Surrogate-model predictions

ML-r²SCAN+rVV10 predicts that Ca4P2O (001) [I4/mmm] on a LiC (101) [Immm] substrate has a work of separation of 0.65 J m⁻².
ML-r²SCAN+rVV10 gives Fm-3m Au(100) on P63/mmc Zr2InN(0001) a work of separation of 4.14 J m⁻².
ML-r²SCAN+rVV10 gives CdZnTe2 (001) [P-4m2] [zincblende (100)] on a SnTe (110) [Fm-3m] substrate a work of separation of 0.49 J m⁻².
ML-r²SCAN+rVV10 gives TaAs (001) [I41md] on a HfH2 (112) [I4/mmm] substrate a work of separation of 3.03 J m⁻².
ML-r²SCAN+rVV10 predicts that MgSb2O6 (100) [P42/mnm] on a ScPdSb (110) [F-43m] substrate has a work of separation of 2.74 J m⁻².
ML-r²SCAN+rVV10 predicts that NbAu2 (11-20) [P6/mmm] on a SrCl2 (110) [Fm-3m] substrate (remark: this method failed a lab check: work of separation) has a work of separation of 0.9 J m⁻².
ML-r²SCAN+rVV10 gives CoSi (100) [P213] on a SmRh (100) [Pm-3m] substrate a work of separation of 3.89 J m⁻².
ML-r²SCAN+rVV10 gives NdSb (100) [Fm-3m] on a SrSe (100) [Fm-3m] substrate (remark: this method failed a lab check: work of separation) a work of separation of 0.97 J m⁻².
ML-r²SCAN+rVV10 gives LaRu2 (110) [Fd-3m] on a PdCoO2 (0001) [R-3m] substrate a work of separation of 4.51 J m⁻².
ML-r²SCAN+rVV10 gives LaCd (110) [Pm-3m] on a VNi3 (101) [I4/mmm] substrate a work of separation of 3.52 J m⁻².
ML-r²SCAN+rVV10 predicts that Pm-3m TmAu(110) on Fm-3m Pt(100) has a work of separation of 4.56 J m⁻².
ML-r²SCAN+rVV10 gives the interface between Pb (111) and CaO (110) (remark: this method failed a lab check: a work of adhesion's change between two substrates) a work of separation of 0.92 J m⁻².
ML-r²SCAN+rVV10 gives TiO (20-1) [C2/m] on a Na (110) [Im-3m] substrate a work of separation of 0.8 J m⁻².
ML-r²SCAN+rVV10 predicts that Ca2Ta2O7 (100) [Fd-3m] on a Fe2O3 (01-12) [R-3c] substrate has a work of separation of 1.37 J m⁻².
ML-r²SCAN+rVV10 predicts that KH (110) [Fm-3m] on a Ca3WO6 (001) [P21/c] substrate has a work of separation of 0.79 J m⁻².
ML-r²SCAN+rVV10 gives Ca(111) on BaWO4(101) (scheelite structure) (remark: this method failed a lab check: a work of adhesion's change between two substrates) a work of separation of 0.77 J m⁻².
ML-r²SCAN+rVV10 gives the interface between Ru (0001) and SrO-terminated SrTiO3 (001) (remark: this method failed a lab check: a work of adhesion's change between two substrates) a work of separation of 0.88 J m⁻².
ML-r²SCAN+rVV10 predicts that InP (100) [F-43m] on a CdSe (110) [F-43m] substrate has a work of separation of 0.67 J m⁻².
ML-r²SCAN+rVV10 gives Pm-3m FeRh(110) on I41/amd Sn(100) a work of separation of 2.54 J m⁻².
ML-r²SCAN+rVV10 gives PtGe (101) [Pnma] on an InTe (111) [Fm-3m] substrate a work of separation of 1.65 J m⁻².
ML-r²SCAN+rVV10 gives CoPt (100) [P4/mmm] on a Pd3S (111) [Cmcm] substrate a work of separation of 3.42 J m⁻².
ML-r²SCAN+rVV10 gives ThN (100) [Fm-3m] on a Sr2Sn (100) [Pnma] substrate (remark: this method failed a lab check: work of separation) a work of separation of 0.92 J m⁻².
ML-r²SCAN+rVV10 predicts that the interface between Zr (0001) and ZnAl2O4 (001) (remark: this method failed a lab check: a work of adhesion's change between two substrates) has a work of separation of 2.02 J m⁻².
ML-r²SCAN+rVV10 gives the interface between Cu3Au (111) and layered boron nitride-type BN (0001) (remark: this method failed its lab check) a work of separation of 0.47 J m⁻².